# ML estimates for materials that may not exist (not calculations)

When amorphous Al89Zr11 oxynitride with 41% N is calculated with ML-r²SCAN+rVV10 (remark: a learned potential made the glass), the density is 3.45 g/cm³.

When amorphous aluminum-antimony-tellurium (10 at.% Al, 63 at.% Sb and 27 at.% Te) is calculated with ML-r²SCAN+rVV10 (remark: a learned potential made the glass), the Young's modulus is 30.1 GPa.

We ran ML-r²SCAN+rVV10 with HSE06 band edges on an orthorhombic K$_2$PtS$_2$(011)/tetragonal CuGaS$_2$(110) stack and found that its valence offset (film less substrate) is 0.68 eV.

When In$_3$Cu in contact with ZrO$_2$, with 7 interfacial O atoms per nm² is calculated with ML-r2SCAN meta-GGA (remark: a learned potential made the glass), the unrelaxed work of separation is 2.84 J/m².